Machine-learning estimates, not calculations

{"compound": "Pu2C3-type Y2C3(100) deposited on cubic HfC(100)", "method": "estimated r2SCAN+rVV10", "W_sep [J/m²]": 1.63}
{"compound": "Pbca PdSe2(001) on I41/amd BaCu2O2(001)", "method": "estimated r2SCAN+rVV10", "W_sep [J/m²]": 0.89}
{"compound": "cubic Ca(100) deposited on NaCl-type KI(100)", "method": "estimated r2SCAN+rVV10", "remark": "this method failed a lab check: work of separation", "W_sep [J/m²]": 0.21}
{"compound": "tetragonal Ba2OTe(001) deposited on rhombohedral NaLuS2(0001)", "method": "estimated r2SCAN+rVV10", "W_sep [J/m²]": 0.4}
{"compound": "trigonal BaZnO2(01-12) deposited on cubic ScNiSb(100)", "method": "estimated r2SCAN+rVV10", "W_sep [J/m²]": 1.79}
{"compound": "rhombohedral Ni3S2(21-31) deposited on zinc-blende AgI(111)A", "method": "estimated r2SCAN+rVV10", "remark": "this method failed a lab check: work of separation", "W_sep [J/m²]": 0.4}
{"compound": "Pmc21 ScAlN2(110) [wurtzite (10-10)] on R-3c GaF3(10-14)", "method": "estimated r2SCAN+rVV10", "W_sep [J/m²]": 2.75}
{"compound": "tetragonal Zr2Si(101) deposited on hexagonal MgB2(0001)", "method": "estimated r2SCAN+rVV10", "W_sep [J/m²]": 4.74}
{"compound": "fcc Cu(111) deposited on monoclinic Pd5B2(100)", "method": "estimated r2SCAN+rVV10", "W_sep [J/m²]": 3.09}
{"compound": "C2/m CuAl(001) on C2/m Al2O3(100)", "method": "estimated r2SCAN+rVV10", "remark": "this method failed a lab check: work of separation", "W_sep [J/m²]": 0.92}
{"compound": "K(110) on PbF2(111) (fluorite structure)", "method": "estimated r2SCAN+rVV10", "remark": "this method failed a lab check: a work of adhesion's change between two substrates", "W_sep [J/m²]": 0.59}
{"compound": "P4/nmm InBi(001) on P41212 SiO2(001)", "method": "estimated r2SCAN+rVV10", "remark": "this method failed a lab check: work of separation", "W_sep [J/m²]": 0.86}
{"compound": "tetragonal Nb5Ge3(211) deposited on tetragonal Ta2Si(101)", "method": "estimated r2SCAN+rVV10", "W_sep [J/m²]": 3.52}
{"compound": "orthorhombic Cu3Sn(001) deposited on cubic CaO(100)", "method": "estimated r2SCAN+rVV10", "remark": "this method failed a lab check: work of separation", "W_sep [J/m²]": 0.66}
{"compound": "L12-ordered CuAu3(110) deposited on hexagonal Mg(10-11)", "method": "estimated r2SCAN+rVV10", "W_sep [J/m²]": 2.85}
{"compound": "tetragonal Ti4O5(100) deposited on CrB-type TaB(010)", "method": "estimated r2SCAN+rVV10", "W_sep [J/m²]": 3.62}